Q: What does ML-r2SCAN give for the (211) surface plane of smirnite (Bi$_2$O$_2$(TeO$_3$))?
A: The filled surface states above valence top is 0.169 eV.

Task: estimate the ML-r²SCAN+rVV10 result for the Sr$_2$SnS$_4$(110) surface (Ama2, no. 40).
Answer: filled surface states above valence top 0.167 eV

Q: What does ML-r2SCAN give for the (010) surface of RbHg(OCN)3 (Pnma)?
A: The filled surface states above valence top is 0.270 eV.

Task: estimate the ML-r2SCAN result for the CaFe2O4-type strontium yttrate(100) surface.
Answer: filled surface states above valence top 0.219 eV

Q: What does ML-r2SCAN give for the RaSiN$_2$(001) surface (I$\bar{4}$2d, no. 122)?
A: The filled surface states above valence top is 0.207 eV.

Q: What does ML-r2SCAN give for the (30-1) surface of MgHBO2 (C2)?
A: The filled surface states above valence top is 0.58 eV.

Task: estimate the ML-r2SCAN result for the Y$_4$Hg$_3$F$_{18}$(110) surface (I$\bar{4}$3m, no. 217).
Answer: filled surface states above valence top 0.336 eV

Task: estimate the ML-r²SCAN+rVV10 result for the (10$\bar{1}$1) surface plane of Li$_3$InCl$_6$ (lithium hexachloroindate) (P$\bar{3}$1c, no. 163).
Answer: filled surface states above valence top 0.461 eV

Task: estimate the ML-r2SCAN result for the Cs$_4$Bi$_2$O$_5$(101) surface (Pnna, no. 52).
Answer: filled surface states above valence top 0.219 eV

Q: What does ML-r2SCAN give for the SnMnO$_3$(11$\bar{2}$0) surface (R3m, no. 160)?
A: The filled surface states above valence top is 0.259 eV.

Task: estimate the ML-r2SCAN result for the BaCr$_4$O$_7$(11$\bar{2}$0) surface (P6$_3$/m, no. 176).
Answer: filled surface states above valence top 0.465 eV

Task: estimate the ML-r2SCAN result for the Zn$_2$Si$_2$AsP$_3$(001) surface (C2, no. 5).
Answer: filled surface states above valence top 0.201 eV

Task: estimate the ML-r2SCAN result for the (102) surface plane of AlOF (aluminum fluoride oxide) (P2$_1$/c, no. 14).
Answer: filled surface states above valence top 0.79 eV

Task: estimate the ML-r2SCAN result for the CsNaHfTe$_3$(021) surface (Cmcm, no. 63).
Answer: filled surface states above valence top 0.172 eV

Q: What does ML-r2SCAN give for the MgB$_2$Se$_4$(110) surface (Pnma, no. 62)?
A: The filled surface states above valence top is 0.506 eV.

Q: What does ML-r²SCAN+U give for the (100) surface plane of FeScO(NbO$_4$) (P2$_1$/c, no. 14)?
A: The filled surface states above valence top is 0.202 eV.